ML-r2SCAN gives the monoclinic Ca6Mg3Al(001) surface in P21/m, No. 11 a work function of 3.0 eV. ML-r2SCAN gives tetragonal ScRh4Zn8 in I4/mmm, No. 139 a bulk modulus of 138 GPa. ML-HSE06 on a learned potential's paths gives Mn_i diffusion in hexagonal manganese selenide (MnSe) in P63mc, No. 186 (ion charge: 2, path: the easiest) a migration barrier of 0.8 eV. ML-r²SCAN+rVV10 with HSE06 band edges predicts that Fm-3m NaI(110) on P3221 SiO2(10-10) has a valence offset (film less substrate) of 2.8 eV.